Every entry in this file is a machine-learned estimate of what the listed functional would return, not a calculated or measured result. Some random noise has been added.

The entry for Hf on In's site next to interstitial Cu in bixbyite In2O3 (Ia-3) records the ML-HSE06 binding energy for neutral pair from neutral constituents (energy cost of separating the pair) as 0.14 eV.
ML-r²SCAN | Nb(110) in contact with MgO(001) across an interface containing 7.1 atoms/nm² of S (remark: not checked against measurements) | relaxed work of separation | 0.2 J/m²
For a system consisting of Al on the Si sublattice at the interface between Ru and Si(111) (remark: an idealized interface), the ML-r²SCAN segregation energy (negative when the best interface site is more stable than a site inside the semiconductor) is -1.19 eV.
ML-HSE06 association energy (positive if bound) for neutral pair from neutral constituents for Mn at the Al position paired with Si at the Al position in AlN: 0.9 eV.
